La₂ScNb₃N₆ [No. 10] / ML-r2SCAN / hydrostatic bulk modulus: 221 GPa
Sc2Nb3Ge3 [P63/mcm] / ML-r2SCAN / hydrostatic bulk modulus: 138 GPa
NaZnInF₆ [No. 163] / ML-r2SCAN / hydrostatic bulk modulus: 40 GPa
Sr₁₁Se₄O₂₄ [No. 88] / ML-r2SCAN / hydrostatic bulk modulus: 88 GPa
Al₄Se₃P [No. 6] / ML-r2SCAN / hydrostatic bulk modulus: 30 GPa
HfZr3Au2 [P4mm] / ML-r2SCAN / hydrostatic bulk modulus: 130 GPa
YBaNF₂ [No. 156] / ML-r2SCAN / hydrostatic bulk modulus: 90 GPa
Lu6MoO12 [R-3] / ML-r2SCAN / hydrostatic bulk modulus: 163 GPa
Au₂IrAg₂ [No. 25] / ML-r2SCAN / hydrostatic bulk modulus: 152 GPa
ScNb₁₂Cu₂Pd [No. 71] / ML-r2SCAN / hydrostatic bulk modulus: 163 GPa
Ru₂Sb₃ [No. 166] / ML-r2SCAN / hydrostatic bulk modulus: 122 GPa
AlInGa₄Ag₃ [No. 12] / ML-r2SCAN / hydrostatic bulk modulus: 65 GPa
RbGaS₃ [No. 14] / ML-r2SCAN / hydrostatic bulk modulus: 16 GPa
Zr₄PN₃ [No. 194] / ML-r2SCAN / hydrostatic bulk modulus: 224 GPa
Y₂Rh₄GaSi₃ [No. 115] / ML-r2SCAN / hydrostatic bulk modulus: 165 GPa
Sc₂PtV₃ [No. 166] / ML-r2SCAN / hydrostatic bulk modulus: 131 GPa